Machine-learning estimates, not calculations

| formula | symmetry | case | method | result |
|---|---|---|---|---|
| BeO | P63mc | Mo(Be) diffusing via V(Be), q = +2, wurtzite | ML-predicted HSE06 | migration barrier 3.35 eV |
| GaSb | - | B_Ga with a neighbouring V_Ga, q = -1, zinc-blende | ML-r2SCAN | migration barrier 2.06 eV |
| bixbyite Y2O3 | - | substitutional Cl on the O sublattice diffusing with a O vacancy [+3] | ML-predicted r2SCAN | migration enthalpy 1.81 eV |
| ZrN | Fm-3m | Mn hopping via vacancies, rock-salt, on N's site, paired with a vacancy of N | ML-r2SCAN | migration enthalpy 3.68 eV |
| LiTaO3 | R3c | Mn_int with charge +2, rhombohedral | surrogate r2SCAN | migration barrier 1.37 eV |
| YOF | R-3m | Au atom at an interstitial site carrying total charge -1, rhombohedral | estimated r2SCAN | diffusion barrier 1.45 eV |
| CoSi2 | - | Mn_Si–V_Si pair, fluorite-type | estimated r2SCAN | activation energy for migration 1.82 eV |
| SiC | P63mc | Na on C moving with a neighbouring V_C, q = +1, 4H | ML-estimated r2SCAN | hopping barrier for long-range diffusion 4.82 eV |
| AlAs | F-43m | interstitial Cd atoms in the 0 charge state, zinc-blende | estimated HSE06 | energy barrier for diffusion (excluding formation) 0.87 eV |
| ZnSe | - | interstitial S with charge -2, zinc-blende | ML-predicted HSE06 | migration energy 1.17 eV |
| BN | F-43m | Co in interstitial configuration in charge state +1, zinc-blende | estimated r2SCAN | migration energy 1.76 eV |
| Ge | Fd-3m | Ag migration by the vacancy mechanism, diamond-cubic, on Ge's site, paired with a vacancy of Ge, charge -1 | ML-predicted r2SCAN | migration barrier 1.26 eV |
| Al2O3 | - | 0 state of interstitially diffusing Zr, θ-phase | ML-estimated r2SCAN | migration enthalpy 0.91 eV |
| Sc2O3 | - | Cu_Sc–V_Sc pair in charge state -4, bixbyite | surrogate HSE06 | migration barrier 2.21 eV |
| ZrO2 | P21/c | Fe migration by the interstitial mechanism, monoclinic, charge +2 | ML-r2SCAN | migration barrier 3.18 eV |
| litharge-type SnO | - | Si_O-V_O pair [0] | estimated r2SCAN | energy barrier for diffusion (excluding formation) 1.73 eV |
| hcp Co | - | N on interstitial sites | surrogate r2SCAN | migration barrier 1.12 eV |
| WS2 | P63/mmc | La_int(+3), bulk 2H | surrogate r2SCAN | migration enthalpy 1.62 eV |
| Ga2O3 | - | Mn atom at an interstitial site with charge +4, β-phase | ML-estimated r2SCAN | energy barrier for diffusion (excluding formation) 1.23 eV |
| TiC | - | vacancy-assisted Pt on Ti sites (with V_Ti), rock-salt | ML-r2SCAN | migration barrier 5.11 eV |
| TiN | - | Cr on N moving with a neighbouring V_N, rock-salt | ML-r2SCAN | migration barrier 3.56 eV |
| WSe2 | P63/mmc | +2 state of the Pt interstitial, bulk 2H | ML-estimated r2SCAN | migration barrier 1.31 eV |
| BAs | F-43m | diffusing La interstitials in charge state +1, zinc-blende | surrogate r2SCAN | kinetic barrier to long-range diffusion 2 eV |
| ZnS | F-43m | migration of interstitial Zr, zinc-blende, charge +2 | ML-HSE06 | migration barrier 1.37 eV |
| InGaAs2 | - | Mn atom at an interstitial site in charge state +1, ordered zinc-blende | ML-estimated r2SCAN | migration barrier 0.44 eV |
| GeO2 | - | B_i with charge +3, α-quartz | surrogate HSE06 | migration barrier 0.86 eV |
| In2O3 | Ia-3 | Fe_In bound to a nearest-neighbour In vacancy carrying total charge -4, bixbyite | ML-estimated r2SCAN | migration enthalpy 1.87 eV |
| HfZrO4 | Pc | 0 state of interstitial S, ordered ferroelectric | ML-predicted r2SCAN | migration barrier 0.88 eV |
| InP | F-43m | Pt interstitial carrying total charge 0, zinc-blende | ML-r2SCAN | migration enthalpy 0.74 eV |
| C | Fd-3m | interstitial Hf diffusion, diamond-cubic, charge +4 | surrogate r2SCAN | long-range migration barrier 2.62 eV |
| LaAlO3 | - | diffusing Au interstitials in the +1 charge state, rhombohedral | ML-predicted r2SCAN | kinetic barrier to long-range diffusion 1.15 eV |
| zinc-blende GaAs | - | Fe on interstitial sites, q = 0 | ML-predicted r2SCAN | activation energy for migration 0.55 eV |